According to ML-r²SCAN, CeYb3Al8 [R3m, no. 160] has a Poisson ratio of 0.19. According to ML-r²SCAN+rVV10, Ca(111) on TaC(110) (rock salt structure) (remark: this method failed a lab check) has a work of adhesion (at most twice the metal's surface energy) of 1.1 J/m². According to ML-r²SCAN+rVV10 shifted to the HSE06 gap, Sc2CAt2 [P-3m1, no. 164] has a refractive index at long wavelengths of 3.2. According to ML-r²SCAN+rVV10, NiMoS4 [P-3m1, no. 164] has a largest atomic moment of 0.8 μB. According to ML-r²SCAN, CaAg4In8Si [P4mm, no. 99] (remark: probably metallic, and in good metals electrons carry most of the heat) has a minimum lattice thermal conductivity of 0.44 W/(m K). At the ML-r²SCAN level, Al7S10 [R32, no. 155] shows an electron polaron binding of 82 meV. At the ML-r²SCAN level, NaMgTl9CdNiO18 [Fddd, no. 70] shows a density of 9 g/cm³. According to ML-r²SCAN+rVV10, the Cu3Au (100)/MoC (10-10) interface, lattice match 2 has a shortest distance across of 2.0 Å.